Output of a DFT surrogate for materials that may not exist (not first-principles results):

When C14H10N2O4S (P-1) is calculated with ML-r2SCAN+rVV10, the predicted bandgap is 2.11 eV.
When a film of crystalline CuNb on a-HfSiO4 is calculated with ML-DFT-r2SCAN (remark: a learned potential made the glass), the unrelaxed work of separation is 2.01 J m⁻².
We ran ML-RPBE on a (101) slab of In2Se (diindium selenide) (Pnnm) and found that its ΔE_ads(CO) at the RPBE level is 0.01 eV.
We ran ML-DFT-r2SCAN on a Mg2HfIr2Au(111) slab (P4/mmm) and found that its surface energy σ is 1.67 J m⁻².
We ran ML-r2SCAN+rVV10 on AgAuTa2Se5 (Cmcm) and found that its predicted bandgap is 0.00 eV.
We ran ML-DFT-r2SCAN on a film of Ca3Ba on a-Al2O3 (remark: a learned potential made the glass) and found that its unrelaxed work of separation is 2.62 J m⁻².
When Lu2Zr4O11 (P3m1) is calculated with ML-DFT-r2SCAN, the high-frequency dielectric constant is 4.70.
We ran ML-DFT-PBEsol on Sc8Co6Si3Rh2Pb (C2/c) and found that its electrical resistivity at 300 K is 98 uOhm cm.
We ran ML-DFT-r2SCAN on an amorphous SiO2/HfO2 gate stack with 50% Ca–50% Ra oxide dipole layer (remark: a learned potential made the glass; this method failed a lab check; the HfO2 is largely crystalline) and found that its V_th shift is -1.051 V.
We ran ML-r2SCAN+rVV10 on Tl2Ba3Se4 (C2/c) and found that its average electron effective mass is 0.59 m₀.
We ran ML-r2SCAN+rVV10 on W(110) on YSi(010) (CrB structure) (remark: this method failed a lab check) and found that its work of separation (WoS) is 2.89 J m⁻².
We ran ML-DFT-r2SCAN on Au4SnSb2 (C2/c) and found that its E_form is -0.01 eV atom⁻¹.
When the Pd(001)/Al-terminated γ-LiAlO2-structured LiAlO2(101) interface is calculated with ML-r2SCAN+rVV10 with HSE06 band edges, the electron Schottky barrier is 3.73 eV.
We ran ML-r2SCAN+U and HSE06 on Zn2NiO3 (P-3m1) and found that its static relative permittivity is 16.2.
When the TaS2/BiOI monolayer junction is calculated with ML-r2SCAN+rVV10, the unrelaxed work of separation W_sep is 0.25 J m⁻².
We ran ML-DFT-HSE06 on Rb3LiF4 (R-3c) and found that its high-frequency dielectric constant is 1.97.